- Cd6Pt2Hf3 (P-31m): ML-DFT-r2SCAN formation energy -0.41 eV per atom